Q: What does ML-DFT-r2SCAN give for tetragonal Ag$_2$CdO$_4$ (I4$_1$/a)?
A: The vibrational part of the static dielectric constant is 5.

Task: estimate the ML-r2SCAN+rVV10 result for tetragonal FrAuCl$_3$ (I4/mmm).
Answer: m$_e$* (∥ ab) 0.18 m_0